Cr2PSe6 (C2/m) / ML-r2SCAN+rVV10 / longitudinal sound speed 3.39 km/s
Co3SbP2 (R-3) / ML-r²SCAN / longitudinal sound speed 6.12 km/s
rhombohedral Ho3Pd2Zn7 (R-3m) / ML-r²SCAN / longitudinal sound speed 4.02 km/s
rhombohedral Sr3RuO6 (R-3) / ML-r2SCAN+U / longitudinal sound speed 5.39 km/s
FeO(SO4) (C2/c) / ML-r2SCAN+U / longitudinal sound speed 5.37 km/s
Ba9Sr3Pb16Au8 (P-3m1) / ML-r²SCAN / longitudinal sound speed 2.66 km/s
YBr (Fm-3m) / ML-r²SCAN / longitudinal sound speed 3.58 km/s
MgRh5Au4 (P4/mmm) / ML-r²SCAN / longitudinal sound speed 4.25 km/s
Ca3Cu2Si4 (C2/m) / ML-r²SCAN / longitudinal sound speed 6.31 km/s
V12Cr4Fe3Ru9Pt4 (P4/mmm) / ML-r²SCAN / longitudinal sound speed 5.72 km/s
Ba2CuBiO (P21/m) / ML-r2SCAN+rVV10 / longitudinal sound speed 3.34 km/s
tetragonal ScAu4ZnAl2 (P4/mmm) / ML-r²SCAN / longitudinal sound speed 3.67 km/s
Ba2InNpS6 (P21/c) / ML-r²SCAN / longitudinal sound speed 4.22 km/s
Tm2Zn2In (P4/mbm) / ML-r²SCAN / longitudinal sound speed 3.81 km/s
monoclinic C4H8KN4O8 (C2/c) / ML-r2SCAN+rVV10 / longitudinal sound speed 4.40 km/s
C10H12CuF2O8P2 (P21/c) / ML-r2SCAN+rVV10 / longitudinal sound speed 3.97 km/s
rhombohedral GeNb2O6 (R3) / ML-r²SCAN / longitudinal sound speed 4.97 km/s
hexagonal Ce2Ga2BiRh (P-62m) / ML-r²SCAN / longitudinal sound speed 3.63 km/s
tetragonal Ni3Au2Hf4 (I4_1md) / ML-r²SCAN / longitudinal sound speed 4.06 km/s
orthorhombic Zr3Fe14CoP3Ru4 (Pnma) / ML-r²SCAN / longitudinal sound speed 6.01 km/s
Gd4MnIr (F-43m) / ML-r²SCAN / longitudinal sound speed 3.16 km/s
Sr4Cu6Sb12Ir3 (Pnn2) / ML-r2SCAN+rVV10 / longitudinal sound speed 3.87 km/s
monoclinic Sc2Cu13Bi6O20 (P2_1/c) / ML-r²SCAN / longitudinal sound speed 4.03 km/s
Ti2Ni4Mg3 (C2/m) / ML-r²SCAN / longitudinal sound speed 5.80 km/s
ScAlRh2 (Fm-3m) / ML-r²SCAN / longitudinal sound speed 6.29 km/s
hexagonal EuTiCr3As5 (P-6m2) / ML-r²SCAN / longitudinal sound speed 4.89 km/s
Sr2MnNi3Ge4 (P-4m2) / ML-r²SCAN / longitudinal sound speed 4.73 km/s
orthorhombic Ca3YGe2 (Immm) / ML-r²SCAN / longitudinal sound speed 4.92 km/s
CaIrZnSn (Amm2) / ML-r²SCAN / longitudinal sound speed 3.73 km/s
orthorhombic GePtPS2 (Cmc2_1) / ML-r²SCAN / longitudinal sound speed 4.09 km/s
tetragonal Ca2Cu3BiSi4 (P-4m2) / ML-r²SCAN / longitudinal sound speed 5.03 km/s
triclinic C8H10Be2F4O10S (P-1) / ML-r2SCAN+rVV10 / longitudinal sound speed 4.03 km/s